# Learned estimates of DFT results for known or invented materials (not first-principles results)

Calculations on CoLi$_{56}$P$_{15}$Se$_{8}$ in Cm with ML-DFT (r2SCAN) yield a r2SCAN gap without the coupling of 0.66 eV.
Calculations on RbSbSeO in P-1 with ML-DFT (r2SCAN) yield a r2SCAN gap without the coupling of 2.08 eV.
Calculations on MgLiFrPo$_{2}$ in I-4m2 with ML-DFT (r2SCAN) yield a r2SCAN gap without the coupling of 2.03 eV.
With ML-DFT (r2SCAN), we obtain for SnHgTl$_{2}$S$_{4}$ in I-42m a r2SCAN gap without the coupling of 1.03 eV.
With ML-DFT (r2SCAN), we obtain for RbHTeOF$_{4}$ in P2$_{1}$ a r2SCAN gap without the coupling of 5.82 eV.
With ML-DFT (r2SCAN), we obtain for AuSe$_{6}$Cl$_{2}$ in P-1 a r2SCAN gap without the coupling of 0.41 eV.
With ML-DFT (r2SCAN), we obtain for HfAcKO$_{4}$ in I4mm a r2SCAN gap without the coupling of 4.32 eV.
Calculations on Bi$_{4}$La$_{4}$S$_{9}$O$_{3}$ in P3 with ML-DFT (r2SCAN) yield a r2SCAN gap without the coupling of 1.64 eV.
Calculations on CsKYScSe4 in P2/m with ML-DFT (r2SCAN) yield a r2SCAN gap without the coupling of 1.85 eV.
Calculations on CdZn$_{2}$Ca$_{3}$Ba$_{2}$O$_{8}$ in Pmn2$_{1}$ with ML-DFT (r2SCAN) yield a r2SCAN gap without the coupling of 2.43 eV.
With ML-DFT (r2SCAN), we obtain for potassium phthalimide in P2$_{1}$/c a r2SCAN gap without the coupling of 2.71 eV.
Calculations on ZnNaRb$_{2}$B$_{5}$O$_{10}$ in C2/c with ML-DFT (r2SCAN) yield a r2SCAN gap without the coupling of 4.94 eV.
Calculations on Tl$_{2}$KCsF$_{4}$ in Pmmm with ML-DFT (r2SCAN) yield a r2SCAN gap without the coupling of 3.37 eV.
With ML-DFT (r2SCAN), we obtain for Sr$_{2}$H$_{2}$ICl in P4mm a r2SCAN gap without the coupling of 4.06 eV.
With ML-DFT (r2SCAN), we obtain for NbZnF$_{6}$ in Cmmm a r2SCAN gap without the coupling of 1.05 eV.
With ML-DFT (r2SCAN), we obtain for AgCsCl$_{2}$ in Cmcm a r2SCAN gap without the coupling of 2.88 eV.
Calculations on LaSiAlO$_{5}$ in P3$_{1}$ with ML-DFT (r2SCAN) yield a r2SCAN gap without the coupling of 5.43 eV.
Calculations on Rb2BaO2 in P21/c with ML-DFT (r2SCAN) yield a r2SCAN gap without the coupling of 2.14 eV.
With ML-DFT (r2SCAN), we obtain for Cd$_{2}$Si$_{2}$AsP$_{3}$ in C2 a r2SCAN gap without the coupling of 1.52 eV.
With ML-DFT (r2SCAN), we obtain for Ga$_{4}$Li$_{3}$KO$_{8}$ in R-3 a r2SCAN gap without the coupling of 4.02 eV.
With ML-DFT (r2SCAN), we obtain for Zr7O11N2 in P1 a r2SCAN gap without the coupling of 3.50 eV.
With ML-DFT (r2SCAN), we obtain for LaYB$_{6}$H$_{24}$ in Cc a r2SCAN gap without the coupling of 5.31 eV.
With ML-DFT (r2SCAN), we obtain for BiSb3Te6 in P21/m a r2SCAN gap without the coupling of 0.41 eV.
With ML-DFT (r2SCAN), we obtain for SnSr$_{2}$SiN$_{4}$ in P2$_{1}$ a r2SCAN gap without the coupling of 2.39 eV.
Calculations on Ca2GaB2H13 in Pnma with ML-DFT (r2SCAN) yield a r2SCAN gap without the coupling of 5.02 eV.
With ML-DFT (r2SCAN), we obtain for ZnCdMg$_{6}$O$_{8}$ in P4/mmm a r2SCAN gap without the coupling of 2.03 eV.
With ML-DFT (r2SCAN), we obtain for PbP$_{6}$N$_{12}$H$_{4}$ in Fmm2 a r2SCAN gap without the coupling of 4.18 eV.
With ML-DFT (r2SCAN), we obtain for MgBr in Cmcm a r2SCAN gap without the coupling of 0.56 eV.
Calculations on NaZnHP2O7 in P-1 with ML-DFT (r2SCAN) yield a r2SCAN gap without the coupling of 5.43 eV.
Calculations on Be$_{12}$MgC$_{5}$N$_{2}$ in R-3m with ML-DFT (r2SCAN) yield a r2SCAN gap without the coupling of 1.77 eV.
With ML-DFT (r2SCAN), we obtain for SnMgLi$_{2}$Se$_{4}$ in P3$_{2}$ a r2SCAN gap without the coupling of 2.25 eV.
Calculations on AlAuSe$_{2}$ in P4$_{2}$/m with ML-DFT (r2SCAN) yield a r2SCAN gap without the coupling of 2.81 eV.